Estimated by a model fitted to DFT

Q: What does ML-estimated r2SCAN+rVV10 give for monoclinic NdSe2(100) with a SiC(100) (F-43m) overlayer?
A: The work of separation is 2.42 J/m².

Q: What does ML-estimated r2SCAN+rVV10 give for cubic YMg(110) with an orthorhombic FeAl6(001) overlayer?
A: The work of separation is 2.37 J/m².

Task: estimate the ML-estimated r2SCAN+rVV10 result for Ni(111) on MgO(110) (rock salt structure) (remark: this method failed a lab check: a work of adhesion's change between two substrates).
Answer: work of separation 1.94 J/m²

Task: estimate the ML-estimated r2SCAN+rVV10 result for Fm-3m La(111) on Fm-3m Ir(110).
Answer: work of separation 4.96 J/m²

Q: What does ML-estimated r2SCAN+rVV10 give for tetragonal Si3Ge(112) [diamond structure (110)] with a ReO3-type ScF3(110) overlayer?
A: The work of separation is 1.27 J/m².

Q: What does ML-estimated r2SCAN+rVV10 give for I-4m2 KGa3(112) on P63/mmc MoS2(0001)?
A: The work of separation is 0.39 J/m².

Task: estimate the ML-estimated r2SCAN+rVV10 result for Im-3m K(100) on P63/mmc Ru(0001).
Answer: work of separation 1.27 J/m²

Task: estimate the ML-estimated r2SCAN+rVV10 result for Ir(111) on Mo-ended Mo3Si(001) (A15 structure) (remark: this method has passed no lab check, and failed one on pairs that react).
Answer: work of separation 4.31 J/m²

Q: What does ML-estimated r2SCAN+rVV10 give for Sc(0001) on top of TiN(001) (remark: this method has passed no lab check, and failed one on pairs that react)?
A: The work of separation is 2.58 J/m².

Task: estimate the ML-estimated r2SCAN+rVV10 result for cubic RuAl(111) with a cubic ThN(100) overlayer.
Answer: work of separation 3.86 J/m²

Q: What does ML-estimated r2SCAN+rVV10 give for P63/mmc Cr2AlC(0001) on P63/mmc AuSn(0001)?
A: The work of separation is 3.28 J/m².

Task: estimate the ML-estimated r2SCAN+rVV10 result for Ni(001) on PtSi(111) (MnP structure) (remark: this method has passed no lab check, and failed one on pairs that react).
Answer: work of separation 3.75 J/m²

Q: What does ML-estimated r2SCAN+rVV10 give for tetragonal WSi2(101) with a cubic ScSb(100) overlayer?
A: The work of separation is 1.51 J/m².

Task: estimate the ML-estimated r2SCAN+rVV10 result for orthorhombic Sb2S3(101) with a rhombohedral Sr2NI(10-11) overlayer.
Answer: work of separation 0.52 J/m²

Q: What does ML-estimated r2SCAN+rVV10 give for P-3m1 Ta2C(10-10) on Cmcm CaPtO3(001) (remark: this method failed a lab check: work of separation)?
A: The work of separation is 4.4 J/m².

Task: estimate the ML-estimated r2SCAN+rVV10 result for rhombohedral KHoS2(10-14) with a CsCl-type ErMg(110) overlayer (remark: this method failed a lab check: work of separation).
Answer: work of separation 1.31 J/m²

Q: What does ML-estimated r2SCAN+rVV10 give for cubic KHgF3(110) with an orthorhombic Pt2Ge3(100) overlayer (remark: this method failed a lab check: work of separation)?
A: The work of separation is 2.02 J/m².

Task: estimate the ML-estimated r2SCAN+rVV10 result for Fd-3m LaRu2(110) on R-3m Ti5Al2C3(0001).
Answer: work of separation 4.18 J/m²

Q: What does ML-estimated r2SCAN+rVV10 give for orthorhombic GeAsSe(001) with a cubic Cs2PtCl6(100) overlayer?
A: The work of separation is 0.16 J/m².

Q: What does ML-estimated r2SCAN+rVV10 give for cubic TbHg(111) with a ζ-Fe2N-type W2C(010) overlayer?
A: The work of separation is 3.94 J/m².

Q: What does ML-estimated r2SCAN+rVV10 give for tetragonal InGaP2(001) [zincblende (100)] with a cubic NbC(100) overlayer (remark: this method failed a lab check: work of separation)?
A: The work of separation is 0.88 J/m².

Q: What does ML-estimated r2SCAN+rVV10 give for inverse perovskite Ti3AlN(100) with a tetragonal Mo2B(001) overlayer?
A: The work of separation is 3.89 J/m².

Task: estimate the ML-estimated r2SCAN+rVV10 result for cubic CeO2(110) with a cubic ZrRu(110) overlayer (remark: this method failed a lab check: work of separation).
Answer: work of separation 2.54 J/m²

Q: What does ML-estimated r2SCAN+rVV10 give for body-centered cubic Mo(111) with a CuAu-I-type MnPt(110) overlayer?
A: The work of separation is 3.9 J/m².